{"formula": "F-43m Li2AgSb(110)/F-43m LiZnN(110) interface", "xc": "ML-r²SCAN+rVV10", "remark": "this method failed a lab check", "W_sep [J m⁻²]": 1.11}
{"formula": "Pm-3m Ca3PN(110) on Fm-3m Cu(111), fit 3", "xc": "ML-r²SCAN+rVV10", "remark": "this method failed a lab check", "W_sep [J m⁻²]": 1.19}